Estimates for ideal, clean interfaces

## Be(0001) on V2AlC(0001)
ML-estimated r2SCAN+rVV10 results
interfacial work of separation: 4.78 J m⁻²

## Pnma GeS(100) on Cmce P(010)
ML-estimated r2SCAN+rVV10 results
interfacial work of separation: 0.4 J m⁻²

## Hf2Si(211) on VNi3(112)
ML-estimated r2SCAN+rVV10 results
interfacial work of separation: 4.48 J m⁻²

## TbZn(111) on NbRu(110)
ML-estimated r2SCAN+rVV10 results
interfacial work of separation: 3.45 J m⁻²

## ZnO(11-20) on SrWO4(001)
ML-estimated r2SCAN+rVV10 results
interfacial work of separation: 1.28 J m⁻²

## Ag2F(01-11) on LiAlGe(110)
ML-estimated r2SCAN+rVV10 results
remark: this method failed a lab check: work of separation
interfacial work of separation: 1.95 J m⁻²

## Cmcm CrB(010) on F-43m CdS(100)
ML-estimated r2SCAN+rVV10 results
remark: this method failed a lab check: work of separation
interfacial work of separation: 2.35 J m⁻²

## Pm-3m SrHg(110) on P-3m1 CaMg2As2(0001)
ML-estimated r2SCAN+rVV10 results
remark: this method failed a lab check: work of separation
interfacial work of separation: 0.93 J m⁻²

## P6/mmm AlB2(10-11) on P63mc CuI(10-10)
ML-estimated r2SCAN+rVV10 results
remark: this method failed a lab check: work of separation
interfacial work of separation: 0.77 J m⁻²

## Nb4N5(001) on Au(111)
ML-estimated r2SCAN+rVV10 results
interfacial work of separation: 1.71 J m⁻²

## P-421m BaS3(101) on F-43m GaAs(111)B
ML-estimated r2SCAN+rVV10 results
interfacial work of separation: 0.9 J m⁻²

## TaSb2(001) on V(100)
ML-estimated r2SCAN+rVV10 results
interfacial work of separation: 3.59 J m⁻²

## P42/mnm RuO2(110) on P4/nmm BiOCl(001)
ML-estimated r2SCAN+rVV10 results
remark: this method failed a lab check: work of separation
interfacial work of separation: 0.41 J m⁻²

## Fm-3m Rh(110) on P63/mmc PtSn(10-11)
ML-estimated r2SCAN+rVV10 results
interfacial work of separation: 3.72 J m⁻²

## C2/m Al2O3(100) on Pca21 CoAsS(100)
ML-estimated r2SCAN+rVV10 results
interfacial work of separation: 0.45 J m⁻²

## Ti(0001) on TiO2(101) [P42/mnm]
ML-estimated r2SCAN+rVV10 results
remark: this method failed a lab check: work of separation
interfacial work of separation: 3.77 J m⁻²

## P21/c MoO2(010) on P42/mnm SnO2(101)
ML-estimated r2SCAN+rVV10 results
remark: this method failed a lab check: work of separation
interfacial work of separation: 2.29 J m⁻²

## Fm-3m Ir(100) on R-3m SrNiF6(10-10)
ML-estimated r2SCAN+rVV10 results
remark: this method failed a lab check: work of separation
interfacial work of separation: 1.43 J m⁻²

## Ta(110) on FeNi3(110)
ML-estimated r2SCAN+rVV10 results
interfacial work of separation: 4.84 J m⁻²

## BaSnF6(10-10) on NaMgF3(101)
ML-estimated r2SCAN+rVV10 results
interfacial work of separation: 0.64 J m⁻²

## AgInS2(110) on BaSnO3(110)
ML-estimated r2SCAN+rVV10 results
interfacial work of separation: 1.44 J m⁻²

## Pm-3m LuPd(100) on Pm-3n V3Ge(100)
ML-estimated r2SCAN+rVV10 results
interfacial work of separation: 3.44 J m⁻²

## Pa-3 FeS2(100) on R-3m NaLuS2(10-14)
ML-estimated r2SCAN+rVV10 results
interfacial work of separation: 0.93 J m⁻²

## TaRu(101) on HfGe2(010)
ML-estimated r2SCAN+rVV10 results
interfacial work of separation: 3.67 J m⁻²

## P21/c MoO2(010) on Fm-3m Be2C(111)
ML-estimated r2SCAN+rVV10 results
remark: this method failed a lab check: work of separation
interfacial work of separation: 1.4 J m⁻²

## InNbO4(110) on FeAs2(010)
ML-estimated r2SCAN+rVV10 results
interfacial work of separation: 1.08 J m⁻²

## Ni3P(110) on SrMg2Bi2(0001)
ML-estimated r2SCAN+rVV10 results
remark: this method failed a lab check: work of separation
interfacial work of separation: 1.49 J m⁻²

## RbN3(112) on Cu2CdSiTe4(110)
ML-estimated r2SCAN+rVV10 results
interfacial work of separation: 0.48 J m⁻²

## Pmmn Cu3Al(001) on I41/a SrAu2O4(110)
ML-estimated r2SCAN+rVV10 results
remark: this method failed a lab check: work of separation
interfacial work of separation: 3.55 J m⁻²

## IrP3(100) on BaO(100)
ML-estimated r2SCAN+rVV10 results
interfacial work of separation: 1.14 J m⁻²

## TiO(20-1) on Rb2P3(111)
ML-estimated r2SCAN+rVV10 results
remark: this method failed a lab check: work of separation
interfacial work of separation: 1.27 J m⁻²

## LaSn3(110) on SrHfO3(001)
ML-estimated r2SCAN+rVV10 results
remark: this method failed a lab check: work of separation
interfacial work of separation: 1 J m⁻²